Calculated results with some random noise added

Within approximate HSE06 hybrid DFT, C substituting for Ga neighboring C substituting for Ga in wurtzite gallium mononitride is found to have a (0/−) thermodynamic transition level above the valence band edge of 2.99 eV. Within approximate HSE06 hybrid DFT, S substituting for O neighboring Ti substituting for Hf in baddeleyite-type hafnium(IV) oxide is found to have an E_b (> 0 is attractive) for S_O⁰ + Ti_Hf⁰ → (S_O–Ti_Hf)⁰ of 0.32 eV. Diffusion of interstitial Ni in β-gallium sesquioxide (No. 12) (q=+1, unpaired electrons: 1) was studied in approximate r2SCAN meta-GGA, where its ΔE_m ([0 1 0] direction) equals 0.01 eV. P substituting for Si neighboring an O monovacancy in α-quartz silicon(IV) oxide was studied in approximate HSE06 hybrid DFT, where its (+/0) thermodynamic transition level above the valence band edge equals 5.28 eV. Diffusion of interstitial Zr in 3C-carborundum (No. 216) (q=+4) was studied in approximate r2SCAN meta-GGA (remark: In r2SCAN a form with the displaced host atom further from the guest, or the host further rearranged, lies up to 0.5 eV below the lowest compact form), where its migration barrier for 3D diffusion equals 2.78 eV. Within approximate HSE06 hybrid DFT, As on Si's site next to interstitial C in diamond cubic Si (Fd-3m) is found to have an E_b (> 0 is attractive) for neutral pair from neutral constituents of 0.54 eV. Al substituting for Hf neighboring Sr substituting for Hf in HfZrO₄ (hafnium zirconate) (No. 7) (compositionally ordered alloy) was studied in approximate HSE06 hybrid DFT (remark: the host may rearrange around Al_Hf–Sr_Hf(0); the host may rearrange around Al_Hf–Sr_Hf(-1)), where its (0/−) thermodynamic transition level below the conduction band edge equals 5.03 eV.